Lu₅Si₃ (space group P6₃/mcm), Si–Lu antisite pair, charge: 0 by ML-r²SCAN → formation energy of a close antisite pair 5.79 eV
VZn8 (space group I4/mmm), Zn and V on each other's sites, charge: 0 by ML-r²SCAN → formation energy of a close antisite pair 0.69 eV
Co₄Bi₄Te₉S₃ (space group R-3m), Co–Bi antisite pair, charge: 0 by ML-r²SCAN → formation energy of a close antisite pair 1.97 eV
Cd₂Si₂As₃P (space group C2), Si–As antisite pair, charge: 0 by ML-r²SCAN → formation energy of a close antisite pair 1.51 eV
V₃Cr₇ (space group C2/m), Cr–V antisite pair, charge: 0 by ML-r²SCAN → formation energy of a close antisite pair 0.09 eV
CrP2 (space group Cmc21), Cr and P on each other's sites, charge: 0 by ML-r²SCAN → formation energy of a close antisite pair 3.87 eV
Zr₃La₃Ge (space group Fd-3m), La–Zr antisite pair, charge: 0 by ML-r²SCAN → formation energy of a close antisite pair 0.50 eV
InCrSbF₆ (space group P1), Sb–In antisite pair, charge: 0 by ML-r2SCAN+U → formation energy of a close antisite pair 0.55 eV